Machine-learning estimates (not calculations)

ML-r2SCAN with HSE06 band edges run on GeSi3O8 in P3221, Ni on Ge's site, in the growth that favours it most (remark: further charges may be stable) finished: energy of defect formation with the Fermi level at the gap centre = 2.16 eV
ML-HSE06 run on Ag2CO3 in No. 15, Ga atom occupying a C lattice site (Ga_C) (remark: further charges may be stable) finished: donor level (+/0) above E_v = 0.24 eV
ML-r2SCAN+rVV10 run on AgMg2InS4 in No. 121 (remark: without LO-TO splitting) finished: ω_max(Γ) = 351 1/cm
ML-HSE06 run on BeSnP2 in No. 122, Se atom occupying a P lattice site (Se_P) (remark: further charges may be stable) finished: acceptor level (0/-) above E_v = 1.56 eV
ML-r²SCAN run on Ca3As2Se2S6 in No. 2 finished: estimated band gap = 1.56 eV
ML-r²SCAN run on Mg2CdF6 in No. 162 finished: hole effective mass = 3.9 m_0
ML-HSE06 run on Li2NiIrF8 in No. 12 finished: estimated band gap = 2.15 eV
ML-r2SCAN+U run on Mn3(PO4)2 in P4332, (110) surface finished: surface energy γ = 0.79 J m-2